Na5Nd4Si4O16F (space group I-4); ML-r2SCAN (remark: without LO-TO splitting); top optical phonon: 975 cm-1